Surrogate-model predictions

tetragonal LaOBr(001) on top of orthorhombic InOF(101)
functional: ML-r²SCAN+rVV10
W_sep: 0.47 J m-2

rhombohedral LaAlO3(01-12) on top of orthorhombic SiS2(010)
functional: ML-r²SCAN+rVV10
W_sep: 0.32 J m-2

α-W(110) on top of WC-type MoP(10-10)
functional: ML-r²SCAN+rVV10
W_sep: 4.67 J m-2

orthorhombic Pt2Ge3(100) on top of β-W(110)
functional: ML-r²SCAN+rVV10
W_sep: 4.35 J m-2

hexagonal Zr(10-10) on top of orthorhombic Ca2Sn(100)
functional: ML-r²SCAN+rVV10
remark: this method failed a lab check: work of separation
W_sep: 1.92 J m-2

cubic Co2MnGa(100) on top of cubic BaSnO3(110)
functional: ML-r²SCAN+rVV10
remark: this method failed a lab check: work of separation
W_sep: 2.62 J m-2

antifluorite Ir2P(100) on top of tetragonal WO3(001)
functional: ML-r²SCAN+rVV10
remark: this method failed a lab check: work of separation
W_sep: 1.01 J m-2

α-W(100) on top of stannite Cu2CdGeTe4(001)
functional: ML-r²SCAN+rVV10
remark: this method failed a lab check: work of separation
W_sep: 2.86 J m-2

I41/amd Mo2N(001) on R-3m LaCuO2(01-12)
functional: ML-r²SCAN+rVV10
remark: this method failed a lab check: work of separation
W_sep: 1.45 J m-2

bcc Nb(110) on top of trigonal Ag2BaS2(0001)
functional: ML-r²SCAN+rVV10
remark: this method failed a lab check: work of separation
W_sep: 1.91 J m-2

perovskite Ti3AlN(100) on top of cubic Cu3Au(110)
functional: ML-r²SCAN+rVV10
W_sep: 3.08 J m-2

I4/mmm Ca4P2O(001) on R-3m SrZrN2(10-14)
functional: ML-r²SCAN+rVV10
W_sep: 0.72 J m-2

Zr(0001) deposited on Ti-terminated Ti5Si3(10−11)
functional: ML-r²SCAN+rVV10
remark: this method has passed no lab check, and failed one on pairs that react
W_sep: 3.65 J m-2

I4/mmm Mn2Au(001) on C2/m AlNbO4(20-1)
functional: ML-r²SCAN+rVV10
remark: this method failed a lab check: work of separation
W_sep: 1.15 J m-2

TaN(10-10) (P-6m2) on top of trigonal ZrTe2(0001)
functional: ML-r²SCAN+rVV10
W_sep: 0.38 J m-2

Ti(0001) deposited on NaTaO3(010)
functional: ML-r²SCAN+rVV10
remark: this method failed a lab check: a work of adhesion's change between two substrates
W_sep: 1.43 J m-2

rhombohedral PtTe(0001) on top of cubic Fe4N(111)
functional: ML-r²SCAN+rVV10
W_sep: 2.02 J m-2

R-3m MgCN2(01-12) on P-3m1 BaMg2Bi2(10-11)
functional: ML-r²SCAN+rVV10
W_sep: 0.51 J m-2

orthorhombic V2C(110) on top of rhombohedral PdCoO2(01-12)
functional: ML-r²SCAN+rVV10
W_sep: 4.26 J m-2

cubic SrTe(100) on top of cubic Si(100)
functional: ML-r²SCAN+rVV10
W_sep: 0.66 J m-2

Pm-3m VRh3(111) on Pm-3m MgAg(111)
functional: ML-r²SCAN+rVV10
W_sep: 2.95 J m-2

Cmc21 SrBi2Ta2O9(100) on P213 RuGe(100)
functional: ML-r²SCAN+rVV10
W_sep: 1.38 J m-2

orthorhombic Ru5Si3(010) on top of orthorhombic Pd7Se4(100)
functional: ML-r²SCAN+rVV10
W_sep: 2.9 J m-2

orthorhombic V6Si5(010) on top of rhombohedral ScBO3(10-14)
functional: ML-r²SCAN+rVV10
remark: this method failed a lab check: work of separation
W_sep: 1.54 J m-2